# Machine-learning estimates for real and hypothetical materials (not calculations)

Crystal  Functional  Remark  Result
Mg0.03Ge0.42Sb0.13Se0.42 glass  ML-r2SCAN with HSE06's shift  a learned potential made the glass; this method failed a lab check  estimated optical band gap Eg from the Tauc plot 0.67 eV
AlSiOxNy glass (Al:Si = 62:38, O:N = 76:24)  ML-DFT (r2SCAN)  a learned potential made the glass  energy of formation -2.53 eV per atom